Surrogate-model predictions

According to surrogate HSE06, the complex formed by the cobalt interstitial and substitutional zinc in diamond-cubic Ge has a binding energy for (Zn_Ge-Co_i)^{-} formed from Zn_Ge^{2-} + Co_i^{+} (energy released on pairing) of 0.77 eV.